Estimated by a model fitted to DFT

4H-SiC, Y_{C}-O_{i} complex by estimated hybrid DFT (HSE06) (remark: shallow levels aren't counted) -> transition level below conduction band (0/-1) 1.01 eV